Within ML-r2SCAN, orthorhombic CrCo2B4 in Immm is found to have a ρλ product along the best axis of 14 ×10⁻¹⁶ Ω m².